Rough figures, taken from calculations and perturbed at random.

System: the iron–vacancy pair moving on the boron sublattice in zinc-blende boron monoarsenide (F-43m, charge state -3, unpaired electrons: 1) (remark: If the spin changes on the way, to 3 unpaired electrons, the barrier in r2SCAN could be as low as 2.51 eV; In HSE06 the form with 3 unpaired electrons is 0.38 eV lower, and its own barrier is 2.86 eV; In r2SCAN, in the smaller cell, this record's own spin lies at only 2.30 eV at the highest saddle of the path with 3 unpaired electrons); functional: approximate r²SCAN; energy of the highest saddle point for an impurity jump: 1.32 eV.
When the sulfur–vacancy pair moving on the carbon sublattice in diamond-cubic carbon (Fd-3m, charge state 0) (remark: The program warned of excitonic_instability at the lowest form or on the highest hop, so an electronic state may not be the lowest) is treated with approximate r²SCAN, the energy of the highest saddle point for an impurity jump is 7.85 eV.
Approximate r²SCAN energy of the highest saddle point for an impurity jump for the titanium–vacancy pair moving on the hafnium sublattice in polar orthorhombic hafnium(IV) oxide (Pca21, charge state -4): 2.44 eV.
The approximate r²SCAN prediction for the energy of the highest saddle point for an impurity jump of the silicon–vacancy pair moving on the indium sublattice in zinc-blende indium monophosphide (F-43m, charge state -2) is about 2.32 eV.
